Output of a DFT surrogate for materials that may not exist

## Ta₂PdBa [Fmm2, no. 42]
ML-r2SCAN results
reflectance at the dip minimum: 44 %

## LaYb2Sn15Rh3 [Amm2]
ML-r2SCAN results
R(633 nm): 64 %

## In₅HfLa₄ [P4/mmm, no. 123]
ML-r2SCAN results
imaginary part of the relative permittivity at 633 nm: 22

## CsVOCl4 [C2]
ML-r²SCAN+rVV10 results
hole DOS mass mdh: 6 m_e

## GeAg6 [R-3m]
ML-r2SCAN results
opaque-surface solar absorptance α_sol: 25 %

## MoZn₂CdN₄ [I4̄2m, no. 121]
ML-r2SCAN results
m*h,∥c: 1.4 m_e

## Sc₂Ba₂TeAs [P6̄m2, no. 187]
ML-r²SCAN+rVV10 results
worst-axis resistivity scaling figure of merit ρ0 × λ: 112 ×10⁻¹⁶ Ω m²

## Cu₂MgBS₄(110) [Pmn2₁] with a VN(100) overlayer
ML-r²SCAN+rVV10 results
shortest nearest-neighbour distance across the interface: 1.9 Å

## ZrNiF₆ [R3̄, no. 148]
ML-r²SCAN+U and HSE06 results
highest infrared intensity among the vibrational modes: 1397 km/mol

## Ag₂MnLa₃ [Immm, no. 71]
ML-r2SCAN results
unscreened Drude plasma energy: 2.8 eV

## CsBaSb [P63/mmc]
ML-r²SCAN and r²SCAN+rVV10 results
below-gap reflectance: 0.22

## Pd₂PtLa₃ [P2₁/m, no. 11]
ML-r2SCAN results
colour parameter L*: 73

## GaZn₂Ni₅ [I4/mmm, no. 139]
ML-r2SCAN results
Fermi-level density of states: 0.55 per eV per atom

## Bi₁₂Rh₆Ba [R3̄m, no. 166]
ML-r2SCAN results
ε2 at 5 eV excluding the intraband (Drude) term: 7.9

## InNb₄B₂P [P6̄m2, no. 187]
ML-r2SCAN results
Fermi-level density of states: 0.25 per eV per atom

## Rh₇ZnBa₁₆N₈ [Pmma, no. 51]
ML-r²SCAN+rVV10 results
single-crystal elastic constant C11: 85 GPa